Surrogate-model predictions

According to estimated r2SCAN+rVV10, Pm-3m Cu3Au(100) on Fddd Sc2Se3(001) (remark: this method failed a lab check: work of separation) has a work per unit area to separate the interface into two free surfaces of 1.34 J/m².